Estimated by a model fitted to DFT

trigonal TiS₂(0001) grown on rhombohedral B₆As(0001) by ML-predicted r²SCAN+rVV10 -> ideal work of separation (W_sep) 2.2 J/m2
orthorhombic Nb₂B₃(010) grown on cubic MgPd(110) by ML-predicted r²SCAN+rVV10 -> ideal work of separation (W_sep) 2.9 J/m2